Estimates from a network trained on simulations for known or invented materials (not first-principles results)

## TlLuBaO4 (Pca21), (100) facet
ML-r²SCAN results
E_ads(H) from r2SCAN: -1.14 eV

## Zr3Te8 (R-3), (10-10) facet
ML-RPBE results
RPBE ΔE_ads(*O): 0.04 eV